Machine-learned estimates follow: all values approximate what the named method would give, and none is a calculation or measurement. Some random noise has been added.

The surrogate HSE06 hybrid DFT result for the association energy (neutral pair from neutral constituents, energy cost of separating the pair) of a bismuth substitutional on oxygen next to a platinum substitutional on beryllium in wurtzite beryllia is 7.93 eV.
The surrogate HSE06 hybrid DFT number for the binding energy of the complex (isolated defects minus complex) for neutral pair from neutral constituents of Sc on Be's site next to interstitial Na in wurtzite BeO (P63mc) is about 0.3 eV.
What does surrogate HSE06 hybrid DFT give for the association energy (neutral pair from neutral constituents, energy released on pairing) of the Cu-vacancy pair (Cu_{Cd}–V_{Te}) in cubic cadmium telluride? 1.5 eV.
Note that the surrogate HSE06 hybrid DFT neutral-pair binding energy for an adsorbed Ni atom directly beside O on the Se sublattice in monolayer molybdenum diselenide is about 0.4 eV.
For a defect pair of an interstitial chlorine atom and tellurium incorporated on the sulfur sublattice in zinc-blende ZnS (F-43m, no. 216), the surrogate HSE06 hybrid DFT pair binding energy (neutral defects, energy cost of separating the pair) is about 0.43 eV.
The association energy for neutral pair from neutral constituents (positive if bound) that surrogate HSE06 hybrid DFT assigns to F on the C site paired with an interstitial Nb atom in 3C-CSi (F-43m) is about 3.84 eV.
Our surrogate HSE06 hybrid DFT estimate of the binding energy (positive if they attract) (between neutral defects) for the carbon–titanium complex (C_i–Ti_i) in rhombohedral AlLaO3 is 4.3 eV.
The binding energy of the complex (neutral defects, > 0 is attractive) obtained with surrogate HSE06 hybrid DFT for a Zr$_{i}$-Te$_{O}$ pair in cuprite (cuprous oxide) is 0.5 eV.
